a-Si<sub>0.64</sub>Ca<sub>0.36</sub>O<sub>0.43</sub>N<sub>0.8</sub> by ML-r2SCAN with HSE06's shift (remark: a learned potential made the glass; this method failed a lab check) => estimated optical band gap (Tauc) 4.65 eV
a-Ge<sub>10</sub>Si<sub>8</sub>As<sub>10</sub>Te<sub>72</sub> (at.%) by ML-r2SCAN with HSE06's shift (remark: a learned potential made the glass; this method failed a lab check) => estimated optical band gap (Tauc) 0.71 eV
a-ZrO<sub>2</sub>–BaO–Y<sub>2</sub>O<sub>3</sub>–Al<sub>2</sub>O<sub>3</sub> (46.9 mol% ZrO<sub>2</sub>, 29.6 mol% BaO, 13 mol% Y<sub>2</sub>O<sub>3</sub>, 10.5 mol% Al<sub>2</sub>O<sub>3</sub>) by ML-r2SCAN with HSE06's shift (remark: a learned potential made the glass; this method failed a lab check) => estimated optical band gap (Tauc) 5.29 eV
amorphous Zr91Sr9 oxynitride with 30% N by ML-r2SCAN with HSE06's shift (remark: a learned potential made the glass; this method failed a lab check) => estimated optical band gap (Tauc) 3.38 eV